{"compound": "Pm-3m CsBr(100) on Pm-3m BaSnO3(100)", "method": "ML-r²SCAN+rVV10 with HSE06 band edges", "valence band step from BaSnO3 to CsBr [eV]": -0.13}